Values estimated by a neural network for possibly hypothetical materials:

We ran ML-r2SCAN on Zn(0001) surface [P6_3/mmc, #194] and found that its tensile surface stress averaged over directions is 1.1 N/m. When Mg5Zn4O9(0001) surface [P-3m1, #164] is calculated with ML-r2SCAN, the tensile surface stress averaged over directions is -0.4 N/m. When the (100) surface of La4Ni2In3 [P2/m] is calculated with ML-r2SCAN, the tensile surface stress averaged over directions is 0.7 N/m. When the (120) surface of Zn2SiGeN4 [Pmn21] is calculated with ML-r2SCAN, the tensile surface stress averaged over directions is -0.9 N/m.